To the reader: each result here is what a machine-learned model estimates the named functional would give, not a calculation or measurement. Some random noise has been added.

Turning to the SeTeV cluster in Si, the surrogate HSE06 total complex binding energy (summed formation energies of the neutral constituents minus that of the neutral cluster) amounts to 5.8 eV.
Result for germanium with a single Na interstitial sitting right next to a single W atom replacing Ge (remark: all defects neutral), surrogate HSE06 level, pairwise binding energy: 1.0 eV.
The total neutral-cluster binding energy that surrogate HSE06 assigns to a monovacancy with one Zn and three P substituted in its first shell in germanium is 5.1 eV.
As for the N interstitial and the B_i defect on neighbouring sites in Ge (Fd-3m), the neutral-pair binding energy with surrogate HSE06 comes out at about 3.6 eV.
We report the surrogate HSE06 pair binding strength (energy by which the neutral pair lies below its separate neutral constituents) for substitutional Li on the Si site directly beside interstitial Sc in SiGe (F-43m) as 2.94 eV.
For the pairwise binding energy for a pair of adjacent defects in SiGe, ordered as zinc blende (the real alloy is random) comprising Li substituting for Ge and H occupying one Ge site (remark: all defects neutral), the surrogate HSE06 value is about 1.57 eV.
For the pair stabilization energy (energy saved by combining two neutral defects into a neutral complex) for the first-neighbour pair formed by the Hf_i defect and the La_Ge substitutional defect in Ge (Fd-3m), the surrogate HSE06 value is 2.06 eV.
What does surrogate HSE06 give for the complex binding energy (sum of the two neutral formation energies minus that of the neutral pair) of the 1NN complex of the Na interstitial with As on the Ge sublattice in Ge (Fd-3m)? 0.2 eV.
Here the pairwise binding energy for one Na atom in an interstitial position as a nearest neighbour of the Se_Ge substitutional defect in SiGe (remark: all defects neutral) is given by surrogate HSE06 as 0.31 eV.
The surrogate HSE06 functional places the full dissociation energy (cost of separating the cluster into a vacancy and individual dopants, all neutral) for a complex of one vacancy and two N and two Sb on adjoining lattice sites in Si (Fd-3m) at 8.4 eV.
Based on surrogate HSE06, the trap binding energy (last interstitial only, all species neutral, positive if trapped) for an interstitial B atom held at the vacancy-centred Bi3V cluster in germanium is estimated at 2.7 eV.
Surrogate HSE06 binding energy for a defect pair in SiGe, ordered as zinc blende (the real alloy is random) with S substituting for Ge next to Cr substituting for Ge (remark: all defects neutral): 1.6 eV.
The entry for Mn at an interstitial site and the Mg-on-Ge substitution in adjacent positions in the SiGe (F-43m) lattice (remark: all defects neutral) records the surrogate HSE06 pair binding energy as 1.9 eV.
[surrogate HSE06] The vacancy-dopant cluster binding energy (amount by which the neutral cluster lies below all its isolated neutral parts) for a complex of one vacancy and two Mg and two Te on adjoining lattice sites in Si (Fd-3m) is 8.79 eV.
Surrogate HSE06 puts the pair binding energy (neutral charge states, negative if unbound) for a single Li atom replacing Si next to Be substituting for Si in SiGe at about 0.6 eV.
With exchange and correlation described by surrogate HSE06, the defect binding energy (pair and separate parts all uncharged, positive means bound) for substitutional P and vanadium occupying one Ge site on neighbouring sites in germanium is 0.9 eV.
The short answer is that the surrogate HSE06 pair binding energy (energy of the isolated neutral defects minus that of the neutral pair) for the Ta_i defect with Mn at an interstitial site as its nearest neighbour in SiGe is 1.14 eV.
Method: surrogate HSE06; property: pair binding strength (energy by which the neutral pair lies below its separate neutral constituents); structure: the first-neighbour pair formed by In on the Ge sublattice and Fe on the Si sublattice in SiGe, ordered as zinc blende (the real alloy is random); value: 0.2 eV.
